Estimates for ideal, clean interfaces

- BaNb4O6 (100) [P4/mmm]/YP (100) [Fm-3m] junction: ML-estimated r2SCAN+rVV10 interface separation energy 2 J m-2
- Co (100) [Fm-3m]/W (110) [Im-3m] junction: ML-estimated r2SCAN+rVV10 interface separation energy 5.1 J m-2
- NbAs2 (10-1) [C2/m]/Tl2O (0001) [R-3m] junction: ML-estimated r2SCAN+rVV10 (remark: this method failed a lab check: work of separation) interface separation energy 0.6 J m-2
- W (110) [Im-3m]/ZnSe (111)B [F-43m] junction: ML-estimated r2SCAN+rVV10 (remark: this method failed a lab check: work of separation) interface separation energy 2.2 J m-2
- SiC (100) [F-43m]/PtGeSe (010) [Pca2_1] junction: ML-estimated r2SCAN+rVV10 interface separation energy 2.8 J m-2
- Ir2Si (001) [Pnma]/TiRe (110) [Pm-3m] junction: ML-estimated r2SCAN+rVV10 interface separation energy 5.1 J m-2
- Hf3Si2 (100) [P4/mbm]/TmAu (110) [Pm-3m] junction: ML-estimated r2SCAN+rVV10 interface separation energy 2.8 J m-2
- NaCl (110) [Fm-3m]/Sr2In2O5 (100) [Ima2] junction: ML-estimated r2SCAN+rVV10 interface separation energy 0.7 J m-2
- Pb (001) coating on HfO2 (−111) (baddeleyite type): ML-estimated r2SCAN+rVV10 (remark: this method failed a lab check: a work of adhesion's change between two substrates) work of interfacial separation per unit area 0.5 J m-2
- P63/mmc Cd(10-10) on P42/nmc HfO2(101): ML-estimated r2SCAN+rVV10 (remark: this method failed a lab check: work of separation) interface separation energy 0.6 J m-2
- Fm-3m Ir(100) on P42/mnm TiO2(100): ML-estimated r2SCAN+rVV10 (remark: this method failed a lab check: work of separation) interface separation energy 1.3 J m-2
- Tb (10-10) [P6_3/mmc]/Cr5B3 (001) [I4/mcm] junction: ML-estimated r2SCAN+rVV10 interface separation energy 4.2 J m-2
- V(110) on Mo2B(101) (CuAl2 structure): ML-estimated r2SCAN+rVV10 (remark: this method has passed no lab check, and failed one on pairs that react) work of interfacial separation per unit area 5.2 J m-2
- Ta2N (10-10) [P-31m]/NbP (103) [I4_1md] junction: ML-estimated r2SCAN+rVV10 interface separation energy 3.4 J m-2
- R32 Ni3Se2(10-11) on Im-3m Cs(110): ML-estimated r2SCAN+rVV10 interface separation energy 0.9 J m-2
- Pm-3m SrMg(110) on Fm-3m Au(111): ML-estimated r2SCAN+rVV10 interface separation energy 2.5 J m-2